Compound	Symmetry	Functional	Density of electronic states at εF [per eV per atom]
HfPd4Sn	C2/m	ML-r²SCAN	0.43